Estimates for ideal, clean interfaces

ML-r2SCAN+rVV10 gives Pm-3m YAg(110) on P-421c Pd4S(100) an ideal work of separation (W_sep) of 3.8 J m-2. ML-r2SCAN+rVV10 predicts that Fm-3m LaSb(100) on P4/mmm MnPt(001) has an ideal work of separation (W_sep) of 2.2 J m-2. ML-r2SCAN+rVV10 gives fcc Pt(100) on a tetragonal Pr2O2Te(103) substrate (remark: this method failed a lab check: work of separation) an ideal work of separation (W_sep) of 2.1 J m-2. ML-r2SCAN+rVV10 gives ZrSi2-type HfGe2(010) on a cubic Fe4N(111) substrate an ideal work of separation (W_sep) of 3.9 J m-2. ML-r2SCAN+rVV10 gives CsCl-type NdZn(110) on a cubic LuRh2(100) substrate an ideal work of separation (W_sep) of 3.2 J m-2. ML-r2SCAN+rVV10 predicts that hexagonal ZrB2(0001) on a hexagonal CuAlO2(10-10) substrate (remark: this method failed a lab check: work of separation) has an ideal work of separation (W_sep) of 2.5 J m-2. ML-r2SCAN+rVV10 gives the Ta(110)–Li-terminated LiAlO2(101) (γ-LiAlO2 structure) interface (remark: this method failed a lab check: a work of adhesion's change between two substrates) a separation work of 1.2 J m-2. ML-r2SCAN+rVV10 predicts that tetragonal TiSb2(110) on a cubic SrTl(111) substrate has an ideal work of separation (W_sep) of 1.7 J m-2. ML-r2SCAN+rVV10 gives the CuAu(101)–TiAl-terminated Ti3AlC(111) (antiperovskite structure) interface (remark: this method has passed no lab check, and failed one on pairs that react) a separation work of 3.6 J m-2. ML-r2SCAN+rVV10 gives L12 NbRh3(100) on a delafossite PtCoO2(0001) substrate an ideal work of separation (W_sep) of 6.7 J m-2. ML-r2SCAN+rVV10 gives bcc Mo(110) on a bcc W(111) substrate an ideal work of separation (W_sep) of 5.1 J m-2. ML-r2SCAN+rVV10 predicts that fcc Cu(100) on a tetragonal Zr2Ni(101) substrate has an ideal work of separation (W_sep) of 3.4 J m-2. ML-r2SCAN+rVV10 predicts that F-43m ZnSe(111)A on Fddd RuAl2(001) has an ideal work of separation (W_sep) of 1.1 J m-2. ML-r2SCAN+rVV10 predicts that cubic SrMg(100) on an orthorhombic IrGe(001) substrate has an ideal work of separation (W_sep) of 2.9 J m-2. ML-r2SCAN+rVV10 predicts that cubic MgS(100) on a cubic FeS2(100) substrate has an ideal work of separation (W_sep) of 1.1 J m-2. ML-r2SCAN+rVV10 gives hexagonal WC(10-10) on a cubic MgSe2(100) substrate (remark: this method failed a lab check: work of separation) an ideal work of separation (W_sep) of 1.1 J m-2. ML-r2SCAN+rVV10 gives P42/mnm CoGa3(001) on P-3m1 MgCl2(0001) (remark: this method failed a lab check: work of separation) an ideal work of separation (W_sep) of 0.3 J m-2. ML-r2SCAN+rVV10 gives Fm-3m ZrC(100) on I41/a CaZnF4(001) (remark: this method failed a lab check: work of separation) an ideal work of separation (W_sep) of 1.3 J m-2. ML-r2SCAN+rVV10 gives the V(110)–MoO3(100) (molybdite structure) interface (remark: this method failed a lab check: a work of adhesion's change between two substrates) a separation work of 4.1 J m-2. ML-r2SCAN+rVV10 gives fcc Pt(100) on a hcp Lu(10-10) substrate an ideal work of separation (W_sep) of 6 J m-2. ML-r2SCAN+rVV10 predicts that P4/mmm CoPt(001) on I-42d CuInS2(110) (remark: this method failed a lab check: work of separation) has an ideal work of separation (W_sep) of 2.3 J m-2. ML-r2SCAN+rVV10 gives I4/mmm NbGa3(112) on Fm-3m SrO(100) (remark: this method failed a lab check: work of separation) an ideal work of separation (W_sep) of 1.2 J m-2. ML-r2SCAN+rVV10 predicts that tetragonal Ti5Si4(100) on a cubic K2PtCl6(111) substrate (remark: this method failed a lab check: work of separation) has an ideal work of separation (W_sep) of 1.8 J m-2. ML-r2SCAN+rVV10 predicts that orthorhombic Nb2C(201) on a cubic RuAl(100) substrate has an ideal work of separation (W_sep) of 6.3 J m-2.